# Predictions of a model fitted to DFT for real and hypothetical materials

1. Zr2TaBPd7 (space group P-3m1): ML-GGA-PBEsol formation energy per atom -0.56 eV/atom